Surrogate-model predictions

Q: What does estimated r²SCAN+rVV10 give for the orthorhombic TiGe$_{2}$(010)/tetragonal TaP(101) interface?
A: The work of separation is 2.61 J/m^2.

Q: What does estimated r²SCAN+rVV10 give for the palmierite-type Ba$_{3}$V$_{2}$O$_{8}$(0001)/trigonal BeF$_{2}$(10$\bar{1}$0) interface?
A: The work of separation is 0.49 J/m^2.

Q: What does estimated r²SCAN+rVV10 give for the tetragonal Zr$_{9}$S$_{2}$(001)/tetragonal MoO$_{2}$(001) interface?
A: The work of separation is 4.02 J/m^2.

Task: estimate the estimated r²SCAN+rVV10 result for the trigonal SrMg$_{2}$As$_{2}$(0001)/rhombohedral KTbS$_{2}$(10$\bar{1}$1) interface.
Answer: work of separation 0.56 J/m^2

Task: estimate the estimated r²SCAN+rVV10 result for the cubic HfRu(110)/tetragonal Mo$_{3}$B$_{2}$(100) interface.
Answer: work of separation 4.6 J/m^2

Task: estimate the estimated r²SCAN+rVV10 result for Sr(001) on top of ScN(001) (remark: this method failed its lab check).
Answer: work of separation 0.76 J/m^2

Q: What does estimated r²SCAN+rVV10 give for the hexagonal Ru(10$\bar{1}$0)/rutile IrO$_{2}$(110) interface?
A: The work of separation is 3.2 J/m^2.

Q: What does estimated r²SCAN+rVV10 give for the TaN(11$\bar{2}$0) [P$\bar{6}$m2]/hexagonal MoC(11$\bar{2}$0) interface?
A: The work of separation is 7.23 J/m^2.

Task: estimate the estimated r²SCAN+rVV10 result for P-3m1 Ti2O(01-11) on P-6m2 TaN(10-11).
Answer: work of separation 3.67 J/m^2

Task: estimate the estimated r²SCAN+rVV10 result for the cubic TaN(100)/cubic MgTe$_{2}$(100) interface (remark: this method failed a lab check: work of separation).
Answer: work of separation 0.96 J/m^2

Task: estimate the estimated r²SCAN+rVV10 result for the hexagonal MoC(10$\bar{1}$0)/rhombohedral AgScO$_{2}$(01$\bar{1}$2) interface (remark: this method failed a lab check: work of separation).
Answer: work of separation 1.49 J/m^2

Task: estimate the estimated r²SCAN+rVV10 result for Be(0001) on top of IrO$_{2}$(100) (remark: this method has passed no lab check, and failed one on pairs that react).
Answer: work of separation 5.23 J/m^2

Q: What does estimated r²SCAN+rVV10 give for the cubic CoAl(110)/orthorhombic RuSb$_{2}$(110) interface (remark: this method failed a lab check: work of separation)?
A: The work of separation is 1.8 J/m^2.

Task: estimate the estimated r²SCAN+rVV10 result for the cubic Cu$_{3}$TaSe$_{4}$(110)/orthorhombic LaGaO$_{3}$(001) interface.
Answer: work of separation 0.82 J/m^2

Q: What does estimated r²SCAN+rVV10 give for Fm-3m Co2FeAl(100) on I4/mmm CaO2(001) (remark: this method failed a lab check: work of separation)?
A: The work of separation is 5.28 J/m^2.

Task: estimate the estimated r²SCAN+rVV10 result for the fcc Pb(100)/cubic ScS(100) interface.
Answer: work of separation 0.68 J/m^2

Task: estimate the estimated r²SCAN+rVV10 result for Pm-3m CsBr(110) on Ibam Na3AgO2(110).
Answer: work of separation 0.58 J/m^2

Q: What does estimated r²SCAN+rVV10 give for the hexagonal Nb$_{2}$AlC(0001)/β-TeO$_{3}$(0001) interface (remark: this method failed a lab check: work of separation)?
A: The work of separation is 6.97 J/m^2.

Task: estimate the estimated r²SCAN+rVV10 result for the tetragonal BaTiO$_{3}$(110)/rhombohedral KYS$_{2}$(10$\bar{1}$4) interface.
Answer: work of separation 1.02 J/m^2

Task: estimate the estimated r²SCAN+rVV10 result for the rhombohedral Ni$_{3}$S$_{2}$(01$\bar{1}$2)/orthorhombic PtSi(011) interface.
Answer: work of separation 2.54 J/m^2

Task: estimate the estimated r²SCAN+rVV10 result for the orthorhombic PdGe(101)/hexagonal Nb$_{3}$Se$_{4}$(11$\bar{2}$0) interface.
Answer: work of separation 1.27 J/m^2

Q: What does estimated r²SCAN+rVV10 give for P-62m TaN(10-10) on Ima2 Ca2Al2O5(010) (remark: this method failed a lab check: work of separation)?
A: The work of separation is 2.83 J/m^2.

Q: What does estimated r²SCAN+rVV10 give for Pnma TiB(001) on P63/mcm Ti5Si3(10-10)?
A: The work of separation is 4.72 J/m^2.

Q: What does estimated r²SCAN+rVV10 give for Fm-3m Ca(111) on P4/nmm LaCuOS(001) (remark: this method failed a lab check: work of separation)?
A: The work of separation is 1.99 J/m^2.

Task: estimate the estimated r²SCAN+rVV10 result for the C49 ZrSi$_{2}$(010)/L-Mg$_{2}$NF(001) interface (remark: this method failed a lab check: work of separation).
Answer: work of separation 1.35 J/m^2

Task: estimate the estimated r²SCAN+rVV10 result for I4/mmm SrGa4(101) on Im-3m Na(100).
Answer: work of separation 1.29 J/m^2

Q: What does estimated r²SCAN+rVV10 give for the cubic YP(100)/hexagonal Pt$_{2}$Si$_{3}$(0001) interface?
A: The work of separation is 1.8 J/m^2.

Q: What does estimated r²SCAN+rVV10 give for the tetragonal Hf$_{3}$Ge$_{2}$(100)/pyrochlore Ca$_{2}$Ta$_{2}$O$_{7}$(100) interface (remark: this method failed a lab check: work of separation)?
A: The work of separation is 1.85 J/m^2.

Q: What does estimated r²SCAN+rVV10 give for Pm-3m Sr3SnO(100) on Pa-3 PtAs2(100) (remark: this method failed a lab check: work of separation)?
A: The work of separation is 1.77 J/m^2.

Q: What does estimated r²SCAN+rVV10 give for the C49 ZrSi$_{2}$(010)/tetragonal Cu$_{2}$ZnSnSe$_{4}$(001) interface (remark: this method failed a lab check: work of separation)?
A: The work of separation is 2.56 J/m^2.

Q: What does estimated r²SCAN+rVV10 give for the monoclinic ZrSe$_{3}$(001)/rhombohedral Sb$_{2}$Te$_{3}$(0001) interface?
A: The work of separation is 0.3 J/m^2.

Task: estimate the estimated r²SCAN+rVV10 result for I-42m Ag2BaGeS4(001) on Fm-3m MgO(100).
Answer: work of separation 0.44 J/m^2